The numbers that follow are not calculations or measurements: all are machine-learned estimates of what the specified method would give. Some random noise has been added.

When GaSb (F-43m) with the H-on-Sb substitution sitting right next to one O atom in place of a host Sb atom is treated with estimated HSE06, the binding energy (cost of moving the two defects far apart, all species neutral) is 1.3 eV.
For an extra Mo atom between lattice sites in the first coordination shell of Si on a host lattice site in C (Fd-3m), the association energy (energy released on pairing, with all species neutral) at the estimated HSE06 level of theory is -0.1 eV.
The predicted binding energy (cost of moving the two defects far apart, all species neutral) for one Ag atom in place of a host Ti atom and a single B interstitial on neighbouring sites in SrTiO3, using estimated HSE06, is 5.6 eV.
The short answer is that the estimated HSE06 association energy (energy released on pairing, with all species neutral) for the O interstitial in the first coordination shell of one B atom in an interstitial position in HfSiO4 is 5.47 eV.
Method: estimated HSE06; property: complex binding energy (sum of the two neutral formation energies minus that of the neutral pair); structure: a pair of adjacent defects in wurtzite BeO comprising Na at an interstitial site and the F interstitial; value: 7.72 eV.
The estimated HSE06 data give the neutral-pair binding energy for the first-neighbour pair formed by Sc substituting for Ga and interstitial N in InGaAs2 as about 1.60 eV.
With the estimated HSE06 functional, the pair binding energy (neutral charge states, negative if unbound) for the Pd interstitial as a nearest neighbour of the S_C substitutional defect in 4H-SiC works out to 1.5 eV.
[estimated HSE06] The defect-defect binding energy for Nb at an interstitial site immediately neighbouring the Al interstitial in SiC (F-43m) (remark: all defects neutral) is about 1.5 eV.
The table lists the estimated HSE06 pair stabilization energy (energy saved by combining two neutral defects into a neutral complex) for one Ba atom in place of a host Si atom adjacent to an interstitial Pt atom in α-quartz SiO2 as 7.3 eV.
If you need the neutral-pair binding energy (positive when the pair is more stable than its separate neutral parts) for substitutional Ca on the Al site as a nearest neighbour of the H_i defect in Al2O3 (C2/m), estimated HSE06 gives 5.4 eV.
With the estimated HSE06 functional, the defect-defect binding energy for the nearest-neighbour configuration of the Ba_Ga substitutional defect and the Ta-on-Ga substitution in GaSb (remark: all defects neutral) works out to about 1.43 eV.
In estimated HSE06, the defect binding energy (pair and separate parts all uncharged, positive means bound) associated with a single Ti atom replacing W and Bi occupying one Se site in adjacent positions in the WSe2 (P63/mmc) lattice is about 0.3 eV.
The table lists the estimated HSE06 pair dissociation energy (energy needed to split the neutral pair into isolated neutral defects) for the Ru interstitial with the Na_i defect as its nearest neighbour in WS2 (P63/mmc) as 0.9 eV.
The short answer is that the estimated HSE06 neutral binding energy (referenced to the two isolated neutral defects, positive if pairing is favoured) for a defect pair in hafnon, HfSiO4 with substitutional Ni on the Si site next to the Pd_i defect is 6.0 eV.
For the pairwise binding energy of N on the O sublattice with interstitial Hf as its nearest neighbour in BeO (P63mc) (remark: all defects neutral), estimated HSE06 yields 7.9 eV.
This section concerns one As atom in place of a host La atom as a nearest neighbour of the S interstitial in hexagonal La2O3, whose pair dissociation energy (energy needed to split the neutral pair into isolated neutral defects) in estimated HSE06 is 4.07 eV.
With exchange and correlation described by estimated HSE06, the pairwise binding energy for a single Sb atom replacing O as a nearest neighbour of one As atom in place of a host O atom in BeO (P63mc) (remark: all defects neutral) is 2.3 eV.
